compound; symmetry; case; theory; remark; result
Cu2HgSiTe4; Pmn21; (100) face, from the bulk band edges; ML-HSE; -; ionization energy 5.01 eV
glassy Y20Ta13.4Te1O65.6; -; -; ML-r2SCAN with HSE06's shift; "a learned potential made the glass; this method failed a lab check"; predicted Tauc gap 4.89 eV
CrTiTaO6; Pm-3m; -; ML-r2SCAN+U; -; mean electron mass 0.96 m_e
amorphous Ge6Sb6Te61Se27; -; -; ML-r2SCAN+rVV10; a learned potential made the glass; formation energy 0.04 eV/atom
Ca2InBi5; Cmmm; -; ML-r2SCAN+rVV10; -; predicted band gap 0.00 eV
HfTa2ON4; Cmcm; Zn_Hf; an ML model of the study of a defect (r2SCAN, against HSE06's band edges); further charges may be stable; defect's formation energy in mid-gap, under the growth that favours it 3.57 eV
TaPt3/α-Ga2O3(0001) Schottky junction; -; -; ML-r2SCAN with HSE06 band edges; this method failed a lab check; electron barrier 0.94 eV
Ti0.56Bi0.28Ge0.16O1.86 glass; -; -; ML-r2SCAN+rVV10; a learned potential made the glass; Young's modulus 85 GPa
CaZnPtRh; C2/m; -; ML-r²SCAN; -; phonon-limited resistivity at 300 K 18.3 μΩ cm
ScBiTe3; P21/m; at 300 K; ML-r2SCAN+rVV10; -; isotopically pure lattice thermal conductivity 1.67 W/(m K)
NaCo2Pt2S6; P1; -; ML-r²SCAN; -; electronic permittivity by r2SCAN 13.1
SrCaO3; Cmcm; -; ML-r2SCAN+U; -; mean electron mass 0.83 m_e
Co2FeSi(110) on top of CaCd2As2(0001); -; -; ML-r2SCAN+rVV10 with HSE06 band edges; this method failed a lab check; electron barrier 0.44 eV
TiS2/single-layer MoSe2 junction; -; -; ML-r2SCAN+rVV10; -; unrelaxed work of separation 0.31 J/m²
CrGa4Ge; I-42m; -; ML-GGA-PBEsol; -; bulk modulus 92 GPa
BeTi3Se6; R-3; (0001) surface; an ML model of the study of adsorption in HSE06 (starting from r2SCAN+rVV10's structures); -; adsorption energy of S by HSE06 -0.20 eV